Surrogate-model predictions for possibly hypothetical materials (not calculations):

SeBiTe2 (space group P3), (11-22) surface, from the bulk band edges / ML-r²SCAN+rVV10 / ionization potential 5.03 eV